Properties predicted by machine learning:

With ML-r2SCAN meta-GGA, we obtain for V3Mg2Co [P4132] a shear modulus of 57 GPa.

Calculations on MgTi<sub>9</sub>Al<sub>2</sub> [I4/mmm, No. 139] with ML-r2SCAN meta-GGA yield a bulk modulus of 102 GPa.

With ML-r2SCAN+rVV10, we obtain for the (011) surface of HfZrTiSi2C [Pmmn] a work function of 4.1 eV.

Calculations on MnIr3Se8 [Pca21] with ML-r2SCAN+rVV10 (remark: without LO-TO splitting) yield a highest zone-center phonon frequency of 269 cm⁻¹.

Calculations on tetragonal Li<sub>2</sub>CN<sub>2</sub>(101)/hexagonal MoSe<sub>2</sub>(0001) with ML-r2SCAN+rVV10 with HSE06 band edges yield a valence offset (film less substrate) of 0.0 eV.

With ML-r2SCAN+D4, we obtain for HfSCl2 [R3] (temperature: 300) a mean lattice thermal conductivity with one isotope of each element at 300 K by the Boltzmann equation in r2SCAN of 3.1 W/(m K).

With ML-HSE06 hybrid DFT, we obtain for SrYSeF<sub>2</sub> [Imma, No. 74] a predicted band gap of 0.1 eV.

Calculations on the (10-10) surface of Y3TiBi5 [P63/mcm] with ML-r2SCAN+rVV10 yield a surface energy of 0.7 J/m².

Calculations on Sc<sub>2</sub>AlB<sub>6</sub> [P-3c1, No. 165] with ML-r2SCAN meta-GGA yield a bulk modulus of 192 GPa.

Calculations on the AuAl<sub>2</sub>(111)/ML ZrSe<sub>2</sub> contact with ML-r2SCAN+rVV10 yield a unrelaxed work of separation of 0.8 J/m².

Calculations on Ge–As–Se–S glass (36 at.% Ge, 19 at.% As, 22 at.% Se and 23 at.% S) with ML-HSE06 hybrid DFT (remark: a learned potential made the glass) yield a predicted gap without tail states of 2.0 eV.

Calculations on (O<sub>2</sub>)PbF<sub>5</sub> [C2, No. 5] with ML-r2SCAN+rVV10 yield a hole mass of 12 m_e.

Calculations on a neutral Te vacancy in Hf3Nb3Ag2Te20Mo2 [Pmm2] (Te-rich) with ML-r2SCAN+rVV10 yield a formation energy of 0.9 eV.

With ML-r2SCAN meta-GGA, we obtain for the (101) facet of Zr<sub>4</sub>TiSi<sub>4</sub> [Pnma, No. 62] a work function of 3.8 eV.

Calculations on the CrP<sub>2</sub>–BAs(110) interface with ML-r2SCAN meta-GGA yield an interface energy of 1.7 J/m².

Calculations on Th<sub>2</sub>C<sub>2</sub>Bi [C2/c, No. 15] with ML-r2SCAN meta-GGA yield a bulk modulus of 84 GPa.